Estimated by a model fitted to DFT

The Y–I complex (Y$_{Hf}$–I$_{O}$) in hafnium oxide (HfO$_{2}$) [#29] was studied in surrogate HSE06, where its complex binding energy (positive if bound) for I$_{O}$ (q = -1) + Y$_{Hf}$ (q = -1) -> (I$_{O}$-Y$_{Hf}$) (q = -2) equals 0.24 eV.